Output of a DFT surrogate.

With ML-r2SCANh, we obtain for Bi6WO12 in P-1 an optical dielectric constant of 5.59.

With ML-HSE06, on the structure from r2SCAN+U, we obtain for MnCo2Cu4GeO10 in C2/m an optical dielectric constant of 5.42.

Calculations on InBiO4 in C2/c with ML-DFT-HSE06 yield an optical dielectric constant of 5.25.

With ML-DFT-r2SCAN, we obtain for Fe(TeO3)F in Pnna an optical dielectric constant of 4.52.

With ML-DFT-HSE06, we obtain for Na3AlTe3 in Cmce an optical dielectric constant of 4.78.

Calculations on Mg3Ni3PdO8 in R-3m with ML-r2SCAN+U and HSE06 yield an optical dielectric constant of 4.26.

Calculations on MgGe2O3 in Pnma with ML-DFT-HSE06 yield an optical dielectric constant of 5.06.

With ML-DFT-r2SCAN, we obtain for cesium difluorophosphate in Pc an optical dielectric constant of 2.09.